Estimated by a model fitted to DFT

I4mm BaSrTi2O6(100) [perovskite (110)] on Pnma Sb2S3(100) by ML-estimated r²SCAN+rVV10 => work of separation (WoS) 0.42 J m-2
Fm-3m ZrB12(100) on P4/nmm TmOI(001) by ML-estimated r²SCAN+rVV10 (remark: this method failed a lab check: work of separation) => work of separation (WoS) 0.59 J m-2
rhombohedral HgIn (10-14)/B2 ErMg (100) by ML-estimated r²SCAN+rVV10 => work of separation (WoS) 2.58 J m-2
Pm-3m HfRu(100) on P63/mmc K3Bi(0001) by ML-estimated r²SCAN+rVV10 (remark: this method failed a lab check: work of separation) => work of separation (WoS) 1.31 J m-2
tetragonal AlGaAs<sub>2</sub> (100) [zincblende (110)]/orthorhombic FeSe<sub>2</sub> (101) by ML-estimated r²SCAN+rVV10 => work of separation (WoS) 0.91 J m-2
cubic PtSn<sub>2</sub> (111)/hexagonal SrAgP (10-10) by ML-estimated r²SCAN+rVV10 (remark: this method failed a lab check: work of separation) => work of separation (WoS) 1.02 J m-2
orthorhombic La<sub>2</sub>TiO<sub>5</sub> (100)/scheelite-type SrZnF<sub>4</sub> (001) by ML-estimated r²SCAN+rVV10 => work of separation (WoS) 1.4 J m-2
Pnma LaAsTe(001) on P63/m Sr3GaN3(0001) by ML-estimated r²SCAN+rVV10 => work of separation (WoS) 1.12 J m-2
Pm-3m Ba3SnO(100) on Cmcm VB(010) by ML-estimated r²SCAN+rVV10 => work of separation (WoS) 1.87 J m-2
Cmcm YSi(001) on Fddd TiGe2(010) by ML-estimated r²SCAN+rVV10 => work of separation (WoS) 1.77 J m-2
L12 VIr<sub>3</sub> (110)/fluorite-type HgF<sub>2</sub> (100) by ML-estimated r²SCAN+rVV10 (remark: this method failed a lab check: work of separation) => work of separation (WoS) 3.13 J m-2
cubic RuAl (111)/trigonal PtSe<sub>2</sub> (0001) by ML-estimated r²SCAN+rVV10 => work of separation (WoS) 1.9 J m-2
TiSi<sub>2</sub> (010) [Fddd]/hexagonal Ti<sub>2</sub>GaC (0001) by ML-estimated r²SCAN+rVV10 => work of separation (WoS) 3.86 J m-2
P63mc ZnO(11-20) on Fm-3m CeO2(110) by ML-estimated r²SCAN+rVV10 => work of separation (WoS) 1.05 J m-2
Co (0001) on top of Ti-terminated 211 MAX-structured Ti<sub>2</sub>SC (0001) by ML-estimated r²SCAN+rVV10 (remark: this method has passed no lab check, and failed one on pairs that react) => interfacial cleavage energy 4.69 J m-2
orthorhombic FeSe<sub>2</sub> (010)/tetragonal ZrO<sub>2</sub> (101) by ML-estimated r²SCAN+rVV10 => work of separation (WoS) 0.35 J m-2
rhombohedral Ni<sub>3</sub>C (01-12)/cubic YPd<sub>3</sub> (111) by ML-estimated r²SCAN+rVV10 => work of separation (WoS) 3.47 J m-2
Cmcm Pd3S(001) on Fm-3m MgO(100) by ML-estimated r²SCAN+rVV10 (remark: this method failed a lab check: work of separation) => work of separation (WoS) 0.88 J m-2
Rb₂PtCl₆(111) deposited on Sb₂TeSe₂(0001) by ML-estimated r²SCAN+rVV10 => work of separation (WoS) 0.29 J m-2
Pt3Sn(111) on NaTaO3(001) (orthorhombic perovskite structure) by ML-estimated r²SCAN+rVV10 (remark: this method failed a lab check: a work of adhesion's change between two substrates) => interfacial cleavage energy 0.84 J m-2
C2/m Ni3Sn4(001) on C2221 BaNb2O6(021) by ML-estimated r²SCAN+rVV10 (remark: this method failed a lab check: work of separation) => work of separation (WoS) 0.61 J m-2
hexagonal Mg (10-10)/hexagonal Ti<sub>2</sub>GaC (10-10) by ML-estimated r²SCAN+rVV10 => work of separation (WoS) 1.65 J m-2
tetragonal BaNb<sub>4</sub>O<sub>6</sub> (001)/orthorhombic Cu<sub>3</sub>Ge (001) by ML-estimated r²SCAN+rVV10 => work of separation (WoS) 1.14 J m-2
trigonal Co<sub>2</sub>AlSi<sub>2</sub> (11-20)/hexagonal Ti (10-10) by ML-estimated r²SCAN+rVV10 => work of separation (WoS) 4.24 J m-2